## InNi4Ru3 (P4/mmm)
ML-r²SCAN results
absorption of a small sphere in water (400 to 700 nm): 10 μm²/μm³